Estimates for ideal, clean interfaces

Q: What does estimated r2SCAN+rVV10 give for P6222 NbSi2(10-10) on Fm-3m YB12(110)?
A: The work of separation is 3.45 J/m2.

Q: What does estimated r2SCAN+rVV10 give for I4/mcm Ta2B(101) on P-3m1 Ag2F(10-10)?
A: The work of separation is 3.35 J/m2.

Task: estimate the estimated r2SCAN+rVV10 result for I4/mcm Cr5B3(001) on a Fm-3m PtSn2(111) substrate.
Answer: work of separation 2.9 J/m2

Q: What does estimated r2SCAN+rVV10 give for Pnma Pd3B(010) on an Ibam V6Si5(010) substrate?
A: The work of separation is 3.7 J/m2.

Q: What does estimated r2SCAN+rVV10 give for P4/nmm Ta2Se(001) on I41/a CaMoO4(001) (remark: this method failed a lab check: work of separation)?
A: The work of separation is 0.39 J/m2.

Task: estimate the estimated r2SCAN+rVV10 result for Fm-3m lithium sulfide (110) on a R-3m RbTmS2(0001) substrate.
Answer: work of separation 0.2 J/m2

Q: What does estimated r2SCAN+rVV10 give for Pm-3n trichromium silicide (100) on a Cmcm titanium disilicide (010) substrate?
A: The work of separation is 3.9 J/m2.

Q: What does estimated r2SCAN+rVV10 give for Fm-3m sodium chloride (100) on an I4/mmm RbAgO(110) substrate?
A: The work of separation is 0.29 J/m2.

Task: estimate the estimated r2SCAN+rVV10 result for B-terminated ditantalum boride (001) (CuAl2 structure) with a cerium(111) overlayer (remark: this method has passed no lab check, and failed one on pairs that react).
Answer: work of separation 3.47 J/m2

Task: estimate the estimated r2SCAN+rVV10 result for Pm-3m Ti3AlN(110) on Cmme Pb2OClF(010) (remark: this method failed a lab check: work of separation).
Answer: work of separation 1.4 J/m2

Q: What does estimated r2SCAN+rVV10 give for R-3c LaCuO3(11-20) on P63/mmc Nb2GaC(0001)?
A: The work of separation is 6.19 J/m2.

Q: What does estimated r2SCAN+rVV10 give for P63/mmc rhodium monotelluride (10-10) on a C2/m magnesium metavanadate (001) substrate (remark: this method failed a lab check: work of separation)?
A: The work of separation is 0.3 J/m2.

Task: estimate the estimated r2SCAN+rVV10 result for Pm-3m Ba3SnO(111) on a R-3m Bi3Se4(0001) substrate.
Answer: work of separation 1.53 J/m2

Task: estimate the estimated r2SCAN+rVV10 result for P63mc molybdenum mononitride (10-10) on a C2/m bismuth diselenide (100) substrate (remark: this method failed a lab check: work of separation).
Answer: work of separation 1.73 J/m2

Q: What does estimated r2SCAN+rVV10 give for Pm-3m thorium monotelluride (110) on a Pnma Ir2Si(001) substrate?
A: The work of separation is 3.62 J/m2.

Task: estimate the estimated r2SCAN+rVV10 result for P63/mmc beryllium(0001) on a Fd-3m YIr2(111) substrate.
Answer: work of separation 3.33 J/m2

Task: estimate the estimated r2SCAN+rVV10 result for Fd-3m HfW2(111) on an Im-3m tungsten(110) substrate.
Answer: work of separation 6.5 J/m2

Q: What does estimated r2SCAN+rVV10 give for palladium monosilicide (111) (MnP structure) with a CuPd(110) overlayer (remark: this method has passed no lab check, and failed one on pairs that react)?
A: The work of separation is 3.12 J/m2.

Task: estimate the estimated r2SCAN+rVV10 result for I4/mmm tungsten disilicide (001) on a Pmn21 Te2SO7(010) substrate (remark: this method failed a lab check: work of separation).
Answer: work of separation 0.81 J/m2

Q: What does estimated r2SCAN+rVV10 give for Pm-3m MgAu(111) on a P6422 tantalum disilicide (0001) substrate?
A: The work of separation is 2.52 J/m2.

Q: What does estimated r2SCAN+rVV10 give for I4/mmm diplatinum silicide (101) on a P4/n strontium bromide (100) substrate (remark: this method failed a lab check: work of separation)?
A: The work of separation is 0.77 J/m2.

Task: estimate the estimated r2SCAN+rVV10 result for P-43m Cu3NbS4(110) on F-43m ScPdSb(110).
Answer: work of separation 1.38 J/m2

Task: estimate the estimated r2SCAN+rVV10 result for I4/mmm WSi2(001) on P63/mmc MoTe2(0001) (remark: this method failed a lab check: work of separation).
Answer: work of separation 0.62 J/m2

Task: estimate the estimated r2SCAN+rVV10 result for Pm-3m HfIr3(111) on an Im-3m sodium(110) substrate.
Answer: work of separation 1.65 J/m2